compound & symmetry & theory & stiffness matrix element C$_{13}$ [GPa] \\
\hline
CsLaZnSe3 & Cmcm & ML-r2SCAN+rVV10 & 10 \\
triclinic LiNi$_3$O$_8$P$_2$ & P$\bar{1}$ & ML-r2SCAN+U & 78 \\
tetragonal Au$_2$Sr$_3$ & P$\bar{4}$m2 & ML-DFT-r2SCAN & 24 \\
tetragonal Cu$_3$InO$_6$Y$_2$ & P4/mmm & ML-DFT-r2SCAN & 84 \\
tetragonal Ir$_2$MnTi & P4/mmm & ML-DFT-r2SCAN & 189 \\
Ca6Nd4Dy2Si6O3 & P-3m1 & ML-DFT-r2SCAN & 35 \\
Th2InSb & R-3m & ML-r2SCAN+rVV10 & 59 \\
orthorhombic K$_3$O$_7$P$_2$Rb & C222$_1$ & ML-DFT-r2SCAN & 24 \\
Ti4AuCu & P4/mmm & ML-DFT-r2SCAN & 124 \\
orthorhombic TcWZr & Imma & ML-DFT-r2SCAN & 188 \\
BaCa2Sc2Ga2 & R-3m & ML-DFT-r2SCAN & 15 \\
Fe2B5O15 & Pc & ML-r2SCAN+U & 20 \\
rhombohedral BiMgSe$_2$ & R$\bar{3}$m & ML-r2SCAN+rVV10 & 35 \\
rhombohedral Co$_3$Mo$_3$Te$_8$ & R$\bar{3}$m & ML-DFT-r2SCAN & 30 \\
tetragonal Au$_4$Zn$_3$ & I4/mmm & ML-DFT-r2SCAN & 124 \\
orthorhombic BMnNb & Pnma & ML-DFT-r2SCAN & 128 \\